Values estimated by a neural network for materials that may not exist:

We ran ML-r2SCAN+rVV10 on Ba4MnBeGaSe (C2/m) and found that its universal anisotropy index is 1.79.

When orthorhombic Mn5Si (Amm2) is calculated with ML-r2SCAN, the universal anisotropy index is 0.73.